# Estimates from a network trained on simulations for real and hypothetical materials

Within ML-HSE06 + SOC, the interface of MgS with AlAs1−xSbx (x = 0.3125), (001) orientation, at the in-plane lattice constant of InP (remark: this method failed a lab check) is found to have an electron barrier from the first layer into the second of -0.2 eV.
Within ML-r2SCAN, quasi-harmonic to first order, BaSr2Mg2In2 intermetallic (space group R-3m) is found to have a mean linear thermal expansion at 300 K by r2SCAN of 19 10⁻⁶/K.
Within ML-r2SCAN with HSE06 band edges, interstitial Ta in Ca2TaN3 (space group C2/m) (remark: further charges may be stable) is found to have a transition level above valence band (+1/0) of 1.5 eV.
Within ML-r2SCAN+rVV10 with HSE06 band edges, single-layer MoTe2 in contact with Al (111) (remark: this method failed a lab check) is found to have an electron barrier of 0.5 eV.